# Predictions of a model fitted to DFT

Na4Sc3PuS8 (R-3m), Sc and S on each other's sites, charge: 0 | ML-r2SCAN+rVV10 | formation energy of a close antisite pair 7.54 eV
trirutile O6V2W, vanadium–tungsten anti-site defect pair, charge: 0 | ML-r2SCAN+U | formation energy of a close antisite pair 0.87 eV
CO4Sn (Cmmm, #65), Sn–C exchange defect, charge: 0 | ML-DFT-r2SCAN | formation energy of a close antisite pair 3.64 eV
Ca3O8V2 (P2_1/c, #14), calcium–vanadium anti-site defect pair, charge: 0 | ML-DFT-r2SCAN | formation energy of a close antisite pair 5.11 eV
O4STa (C2, #5), Ta–S exchange defect, charge: 0 | ML-DFT-r2SCAN | formation energy of a close antisite pair 3.84 eV
Sr(OCN)2 (C2/c), N and O on each other's sites, charge: 0 | ML-DFT-r2SCAN | formation energy of a close antisite pair 2.57 eV
GeN2Zn2 (P2_1, #4), Zn–Ge exchange defect, charge: 0 | ML-DFT-r2SCAN | formation energy of a close antisite pair 0.75 eV
MgS3Zn2 (Fdd2, #43), Mg–Zn exchange defect, charge: 0 | ML-DFT-r2SCAN | formation energy of a close antisite pair -0.03 eV
Cu2Ge (Pnma, #62), Ge–Cu exchange defect, charge: 0 | ML-DFT-r2SCAN | formation energy of a close antisite pair 1.10 eV
F13Ge3HgTl2 (P2_1, #4), Tl–Hg exchange defect, charge: 0 | ML-DFT-r2SCAN | formation energy of a close antisite pair 0.30 eV
GeLaMg (P-62m, #189), Ge–Mg exchange defect, charge: 0 | ML-DFT-r2SCAN | formation energy of a close antisite pair 1.69 eV
AlCoMn2O13P3 (P-1, #2), P–Mn exchange defect, charge: 0 | ML-DFT-r2SCAN | formation energy of a close antisite pair 2.94 eV
As17Nb24S10 (Cm, #8), As–Nb exchange defect, charge: 0 | ML-DFT-r2SCAN | formation energy of a close antisite pair 4.56 eV
Pr3SbTe2 (Immm, #71), Sb–Pr exchange defect, charge: 0 | ML-DFT-r2SCAN | formation energy of a close antisite pair 6.66 eV
C20Hf4Nb7Sc8 (Cmmm, #65), Sc–Nb exchange defect, charge: 0 | ML-DFT-r2SCAN | formation energy of a close antisite pair -0.02 eV
BiFe2Pd8Ta4Y4 (R3m, #160), Fe–Y exchange defect, charge: 0 | ML-DFT-r2SCAN | formation energy of a close antisite pair 2.39 eV